Approximate values from a learned model for real and hypothetical materials:

We ran ML-r2SCAN on a neutral vacant Sb site (Va<sub>Sb</sub>) in Hf<sub>5</sub>Sb<sub>6</sub>Sc (space group C2/m) (Sb-rich growth conditions) and found that its formation energy E<sub>f</sub> is 3.10 eV.

When CrLiMgO<sub>4</sub> (space group I-42d) is calculated with ML-r2SCAN, the m<sub>e</sub>* is 5.3 m_0.

When a-SiLaZrO<sub>x</sub> (Si:La:Zr = 51:44:5) is calculated with ML-r2SCAN+rVV10 (remark: a learned potential made the glass), the tensile modulus is 78 GPa.

When Re in Pt at 650 K is calculated with ML-r2SCAN, the grain-boundary segregation free energy ΔG<sub>seg</sub> is 0.00 eV.

We ran ML-r2SCAN on Al<sub>3</sub>In<sub>2</sub>NO<sub>6</sub> (space group Imm2) and found that its modulus of elasticity in shear is 80 GPa.

When a-Fe–C–N (42 at.% Fe, 7 at.% C and 51 at.% N, ρ = 3.097 g/cm³) is calculated with ML-r2SCAN+rVV10 (remark: a learned potential made the glass), the tensile modulus is 307 GPa.

When Ir<sub>2</sub>PdZn (space group I4/mmm) is calculated with ML-r2SCAN, the modulus of elasticity in shear is 98 GPa.

When X1 oxyorthosilicate-structured La<sub>2</sub>SiO<sub>5</sub>(−101) with a Bi(0001) overlayer is calculated with ML-r2SCAN+rVV10 with HSE06 band edges, the electron injection barrier is 3.26 eV.

When TiO<sub>2</sub>(101) (rutile type) with a Co(0001) overlayer is calculated with ML-r2SCAN+rVV10 with HSE06 band edges, the electron injection barrier is 0.54 eV.

When CHf<sub>2</sub>Se MAX phase is calculated with ML-r2SCAN, the ρ(300 K) is 17.2 micro-ohm cm.

When Bi<sub>2</sub>Hf<sub>2</sub>La<sub>2</sub>O<sub>15</sub>SrTi<sub>2</sub> (space group Cmc2<sub>1</sub>) is calculated with ML-r2SCAN, the effective mass (holes) is 3.7 m_0.

We ran ML-r2SCAN+rVV10 on a bilayer of NbFeSe<sub>4</sub> (remark: this method failed a lab check) and found that its W<sub>sep</sub> is 0.356 J m-2.

When Al<sub>3</sub>Pt<sub>2</sub>Y<sub>3</sub> (space group Cmcm) is calculated with ML-r2SCAN, the bulk modulus is 94 GPa.

When a CdF<sub>2</sub>(110)/SrF<sub>2</sub>(111) stack is calculated with ML-r2SCAN+rVV10 (remark: this method failed a lab check), the ideal work of separation is 0.85 J m-2.

When Al<sub>2</sub>PdRu (space group Fm-3m) is calculated with ML-r2SCAN, the ρ(300 K) is 6.5 micro-ohm cm.

When Ni<sub>2</sub>Ga<sub>3</sub> on 4H-SiC(0001) is calculated with ML-r2SCAN, the interface energy E<sub>int</sub> is 1.89 J m-2.